Machine-learning estimates, not calculations

Be (10-10)/SrNbO3 (100) interface; estimated r²SCAN+rVV10; work of separation: 2.38 J/m²
ZnO (11−20) with a Ni (111) overlayer; estimated r²SCAN+rVV10 (remark: this method failed a lab check: a work of adhesion's change between two substrates); work of separation: 1.78 J/m²